{"formula": "yttrium diboride (11-20) [P6/mmm] on a carbon (111) [Fd-3m] substrate, fit 4", "xc": "ML-r2SCAN+rVV10 with HSE06 band edges", "remark": "this method failed a lab check", "n-type Schottky barrier [eV]": 4.0}
{"formula": "Li₁₄Hf₄P₃N₁₅", "sg": "P2₁/c, no. 14", "xc": "ML-DFT (r2SCAN)", "mh [m0]": 1.6}